Predictions of a model fitted to DFT for possibly hypothetical materials (not calculations):

We ran ML-HSE06 on a-S0.61Ge0.22As0.17 (remark: a learned potential made the glass) and found that its predicted E_gap (excl. tail states) is 2.86 eV.

When TmW(PO4)3 in P21/c is calculated with ML-HSE06 (remark: 4f levels left out), the predicted Eg is 4.07 eV.

When MgMo2O4 in I-4 is calculated with ML-r²SCAN+U, the effective mass of electrons is 1.49 m_e.

When the (010) surface of WOPo7Cl5 in Pcca is calculated with ML-r²SCAN+rVV10, the ionization potential (IP) is 5.54 eV.